Formula  Symmetry  Functional  Energy separation to the next valence band of the same spin [eV]
KEuC2O6  Pmc21  ML-r2SCAN  0.003